ML-r2SCAN predicts that Rh2GaB2 [I4/mcm] has a speed of sound (longitudinal) of 5.91 km/s.

ML-r2SCAN predicts that Ga4TiNi3Ca2 [P-4m2] has a speed of sound (longitudinal) of 4.81 km/s.

ML-r2SCAN predicts that PtPdY4C4 [I4/mmm] has a speed of sound (longitudinal) of 5.57 km/s.

ML-r2SCAN+rVV10 predicts that Sn2O3S [Pm] has a speed of sound (longitudinal) of 4.95 km/s.

ML-r2SCAN gives Mn3NiIn2 [R-3m] a speed of sound (longitudinal) of 4.40 km/s.

ML-r2SCAN gives Ga3Ti2 [P4/m] a speed of sound (longitudinal) of 5.87 km/s.

ML-r2SCAN predicts that InMgSr [Imm2] has a speed of sound (longitudinal) of 3.94 km/s.

ML-r2SCAN predicts that Pb2La2Si [Cmcm] has a speed of sound (longitudinal) of 3.40 km/s.